Compound	Space group	Method	K0 [GPa]
Nb3Rh4Cu	Pmma, orthorhombic	ML-r²SCAN	233